Rough figures, taken from calculations and perturbed at random

[approximate HSE] beta-gallium oxide, complex of a N-on-O substitution and a Li-on-Ga substitution (remark: Li_Ga–N_O(+5) has rearranged away from the named sites; the host may rearrange around Li_Ga–N_O(+5); Li_Ga–N_O(+5) may not be converged): (+5/+3) thermodynamic transition level above the valence band edge = 0.82 eV
[approximate HSE] HfO2 [Pca21], vacancy of Hf next to a vacancy of O (remark: v_Hf(-4) may not be converged; v_Hf can rearrange into a lower defect): pair binding energy (energy released on pairing) for V_Hf^-4 + V_O^+2 → (V_Hf-V_O)^-2 = 3.45 eV
[approximate HSE] bixbyite indium oxide, complex of a W-on-In substitution and an Al-on-In substitution: pair binding energy (energy released on pairing) for Al_In^0 + W_In^+3 → (Al_In-W_In)^+3 = 0.32 eV
[approximate HSE] silicon-I, complex of Co in an interstitial position and a substitutional Ga impurity: pair binding energy (energy released on pairing) for Ga_Si^-1 + Co_i^+1 → (Ga_Si-Co_i)^0 = 0.47 eV